Machine-learning estimates, not calculations

Si3N4 in P63/m, P_N bound to a nearest-neighbour N vacancy with charge -1, β-phase by surrogate HSE06 => diffusion barrier 4.95 eV
ZrO2 in P42/nmc, S(O) diffusing via V(O) with charge 0, tetragonal by estimated r2SCAN => hopping barrier for long-range diffusion 2.76 eV